Cl8 Cs2 Hg1 K1 Mn2 in No. 11 was studied in ML-r²SCAN+U, where its mh equals 5.4 m0.